Crystal; Space group; Method; Transverse sound velocity [km/s]
La2Ti25; P-4n2, No. 118; ML-DFT-r2SCAN; 2.75
Al3Mg9Sc; C2/m, No. 12; ML-DFT-r2SCAN; 3.87
Ba2Rh4Sb3Sn; P-4m2, No. 115; ML-DFT-r2SCAN; 1.91
Cu2K2Te5; Cmcm, No. 63; ML-r2SCAN+rVV10; 1.66
Ca2GaNSc; P4/mmm, No. 123; ML-DFT-r2SCAN; 3.89
Rh5S2; C2/c; ML-DFT-r2SCAN; 2.52
Co3Cr4Hf2Pd27; P4/mmm, No. 123; ML-DFT-r2SCAN; 2.41
TaTiMn2Nb2; C2/m; ML-DFT-r2SCAN; 2.83
AgNaNi2O8V2; P2_1/m, No. 11; ML-DFT-r2SCAN; 2.95
Hf21Ga7B12; P63mc; ML-DFT-r2SCAN; 3.09
Ga3InSr2; R-3m, No. 166; ML-DFT-r2SCAN; 2.32
Co2BiCu2; C2/m; ML-DFT-r2SCAN; 1.74